Within ML-r2SCAN, Au2Zn2Sc2Ca3Ba3 (P4/mmm) is found to have a bulk-to-shear modulus ratio of 2.1. Nd2Te3 (Pnma) was studied in ML-r2SCAN, where its bulk-to-shear modulus ratio equals 2.0. SrAg(CO3)2 (Pc) was studied in ML-r2SCAN, where its bulk-to-shear modulus ratio equals 2.8. Within ML-r2SCAN, Sn2AlZr (P4/mmm) is found to have a bulk-to-shear modulus ratio of 3.6. Within ML-r2SCAN+rVV10, Cu2Sb2Se5 (C2/m) is found to have a bulk-to-shear modulus ratio of 3.0. Within ML-r2SCAN, Pb4Cd2BaO12 (R3m) is found to have a bulk-to-shear modulus ratio of 3.2. MoThF6 (Pn-3) was studied in ML-r2SCAN+U, where its bulk-to-shear modulus ratio equals 2.8. Within ML-r2SCAN, Rh2SrP2 (I4/mmm) is found to have a bulk-to-shear modulus ratio of 2.1. La5Sb4S (I4/mmm) was studied in ML-r2SCAN+rVV10, where its bulk-to-shear modulus ratio equals 1.8. Within ML-r2SCAN, ZnLi2SiSe4 (I-4) is found to have a bulk-to-shear modulus ratio of 2.2. Mo2EuAs2 (I4/mmm) was studied in ML-r2SCAN, where its bulk-to-shear modulus ratio equals 2.4. Cu4RhNb (F-43m) was studied in ML-r2SCAN, where its bulk-to-shear modulus ratio equals 2.4. Sn2Zn2SrBa (P-3m1) was studied in ML-r2SCAN, where its bulk-to-shear modulus ratio equals 1.3. Within ML-r2SCAN, RhNi2Cu3Al11Ca (R-3m) is found to have a bulk-to-shear modulus ratio of 1.6. Cu10Zr3Se5S8 (Pm) was studied in ML-r2SCAN, where its bulk-to-shear modulus ratio equals 2.3. EuGdIn4O8 (P-3m1) was studied in ML-r2SCAN, where its bulk-to-shear modulus ratio equals 3.3.